Pb4Se5S (space group C2/m) by ML-r2SCAN+rVV10 -> bulk over shear modulus 2.2
Sc2Ti4Mo2WC9 (space group Pnma) by ML-DFT (r2SCAN) -> bulk over shear modulus 1.4